formula  symmetry  method  plasma frequency [eV]
Hf4ScN6  Cmcm  ML-DFT (r2SCAN)  2.88